Machine-learning estimates, not calculations

{"formula": "hexagonal MoN(10-10)/tetragonal ThOTe(001) interface", "xc": "ML-predicted r2SCAN+rVV10", "remark": "this method failed a lab check: work of separation", "work of separation [J/m²]": 0.67}
{"formula": "P63/mmc Ta2AlC(0001) on P21/c Pd7Se2(10-1)", "xc": "ML-predicted r2SCAN+rVV10", "work of separation [J/m²]": 4.67}